Machine-learning estimates, not calculations

At the ML-predicted HSE06 level, a pair made of a Ca-on-Hf substitution and a N-on-O substitution (Ca_Hf–N_O) in hafnium dioxide [Pca21, No. 29] shows an E_b (Fermi level at the conduction band minimum, isolated defects minus complex) of -0.67 eV. According to estimated HSE06, a pair made of a Ga-on-C substitution and a Te-on-C substitution (Ga_C–Te_C) in beta-silicon carbide has an E_b (Fermi level at the conduction band minimum, isolated defects minus complex) of 0.77 eV.